Properties predicted by machine learning

When the MgO(100)/InGaP2(112) [zincblende (110)] interface is calculated with ML-r²SCAN+rVV10 (remark: this method failed a lab check), the work of separation is 0.37 J/m².

We ran ML-r²SCAN+rVV10 on the Cd2GeAs4(001)/SrMoO4(001) interface (remark: this method failed a lab check) and found that its work of separation is 0.40 J/m².